Neural-network predictions for known or invented materials

## trirutile magnesium antimonate(110) slab, from the bulk band edges
ML-r²SCAN+U results
ionization potential: 8.53 eV

## NiP2O6 (nickel(II) metaphosphate) (space group P-31m), (10-12) surface, from the bulk band edges
ML-r²SCAN+U results
ionization potential: 8.56 eV

## TaAgCs2Se4(110) slab (space group Fddd), from the bulk band edges
ML-HSE06 results
ionization potential: 4.97 eV

## Na2S2O6·2H2O (space group Pnma), (011) surface, from the bulk band edges
ML-r2SCAN results
ionization potential: 7.39 eV

## Na3GaS2 (space group Ibam), (121) surface, from the bulk band edges
ML-HSE06 results
ionization potential: 3.58 eV

## PtCdTi2Sr11O18(011) slab (space group Immm), from the bulk band edges
ML-r2SCAN results
ionization potential: 3.67 eV

## Ca3Mo2O11Os(11-1) slab (space group C2/m), from the bulk band edges
ML-HSE06 results
ionization potential: 6.12 eV

## YVO4 (yttrium vanadate) (space group I4_1/a), (001) surface, from the bulk band edges
ML-r2SCAN results
ionization potential: 7.61 eV

## AgAl3O5 (space group Pna21), (110) surface, from the bulk band edges
ML-r2SCAN results
ionization potential: 6.25 eV

## MoBa3N4(001) slab (space group C2/c), from the bulk band edges
ML-r2SCAN results
ionization potential: 2.86 eV

## SnTh3S8 (space group P-1), (10-2) surface, from the bulk band edges
ML-HSE06 results
ionization potential: 6.36 eV

## CH6N6O(100) slab (space group P2_1/c), from the bulk band edges
ML-r²SCAN+rVV10 results
ionization potential: 6.27 eV

## Rb2MoO3S (space group C2/m), (20-1) surface, from the bulk band edges
ML-r2SCAN results
ionization potential: 4.93 eV

## GaZn3Al2Te3As3(201) slab (space group P-4m2), from the bulk band edges
ML-HSE06 results
ionization potential: 5.48 eV

## Cs2SiB4O9(111) slab (space group C2), from the bulk band edges
ML-HSE06 results
ionization potential: 7.16 eV

## TaVF6(101) slab (space group P-1), from the bulk band edges
ML-HSE06 results
ionization potential: 5.06 eV

## Ga2BaSe4(001) slab (space group Cccm), from the bulk band edges
ML-r²SCAN+rVV10 results
ionization potential: 4.24 eV

## ordered Cd0.2Mg0.8Te(100) slab (space group I-4m2), from the bulk band edges
ML-r²SCAN+rVV10 results
ionization potential: 5.96 eV

## Zn2(HPO3)2·5H2O(001) slab (space group P-1), from the bulk band edges
ML-r2SCAN results
ionization potential: 7.55 eV

## GdAt3(10-11) slab (space group R-3), from the bulk band edges
ML-r²SCAN+rVV10 results
ionization potential: 6.38 eV

## Ba2MnO4 (space group I4/mmm), (101) surface, from the bulk band edges
ML-HSE06 results
ionization potential: 4.33 eV

## MgSe (magnesium selenide) (space group P2/m), (102) surface, from the bulk band edges
ML-r2SCAN results
ionization potential: 5.62 eV

## VNa3Se4(100) slab (space group I-43m), from the bulk band edges
ML-HSE06 results
ionization potential: 6.14 eV

## CaZr4As6O24(10-14) slab (space group R-3), from the bulk band edges
ML-r2SCAN results
ionization potential: 7.73 eV